At the ML-r²SCAN level, a (001)-oriented VSi surface (#59) shows a γ_surf of 1.86 J/m^2.
At the ML-r²SCAN+rVV10 level, a (211)-oriented ScCo4P2 surface (#136) shows a γ_surf of 2.17 J/m^2.